Machine-learning estimates, not calculations

| crystal | method | remark | W<sub>sep</sub> [J m-2] |
|---|---|---|---|
| Fe<sub>3</sub>C(010)/ZnF<sub>2</sub>(100) junction | ML-estimated r2SCAN+rVV10 | this method failed a lab check: work of separation | 1.74 |
| Ti<sub>5</sub>Si<sub>3</sub>(0001)/NbTe<sub>2</sub>(20-1) junction | ML-estimated r2SCAN+rVV10 | - | 2.04 |
| NbPd<sub>3</sub>(101)/SnO<sub>2</sub>(100) junction | ML-estimated r2SCAN+rVV10 | this method failed a lab check: work of separation | 3.49 |
| Pnma SrGd2O4(001) on Fd-3m Y2Ti2O7(110) | ML-estimated r2SCAN+rVV10 | - | 1.41 |
| Cu(001) coating on Bi<sub>2</sub>O<sub>3</sub>(010) | ML-estimated r2SCAN+rVV10 | this method failed a lab check: a work of adhesion's change between two substrates | 0.93 |
| Sr<sub>2</sub>Nb<sub>5</sub>O<sub>9</sub>(001)/ScPd<sub>3</sub>(111) junction | ML-estimated r2SCAN+rVV10 | - | 1.67 |
| CuSe<sub>2</sub>(001)/Ni(111) junction | ML-estimated r2SCAN+rVV10 | - | 2.66 |
| LaNi<sub>2</sub>(100)/cubic GeTe(100) junction | ML-estimated r2SCAN+rVV10 | this method failed a lab check: work of separation | 2.19 |
| AgGaTe<sub>2</sub>(110)/SnSe(100) (Pnma) junction | ML-estimated r2SCAN+rVV10 | - | 0.29 |
| Ibam Ti6Ge5(010) on F-43m HfPdSn(110) | ML-estimated r2SCAN+rVV10 | this method failed a lab check: work of separation | 2.71 |
| ZrSi(010)/Rb<sub>3</sub>AuO(110) junction | ML-estimated r2SCAN+rVV10 | this method failed a lab check: work of separation | 0.4 |
| Y<sub>2</sub>C(0001)/LaCu<sub>2</sub>(10-11) junction | ML-estimated r2SCAN+rVV10 | - | 1.9 |
| TbZn(100)/monoclinic Al<sub>2</sub>O<sub>3</sub>(100) junction | ML-estimated r2SCAN+rVV10 | this method failed a lab check: work of separation | 1.18 |
| CuMnAs(001)/PbClF(001) junction | ML-estimated r2SCAN+rVV10 | this method failed a lab check: work of separation | 0.52 |
| YGe<sub>3</sub>(010)/YCuS<sub>2</sub>(101) junction | ML-estimated r2SCAN+rVV10 | this method failed a lab check: work of separation | 1.7 |
| Pm-3m LaSn3(110) on P-3m1 AgScSe2(10-10) | ML-estimated r2SCAN+rVV10 | this method failed a lab check: work of separation | 1.23 |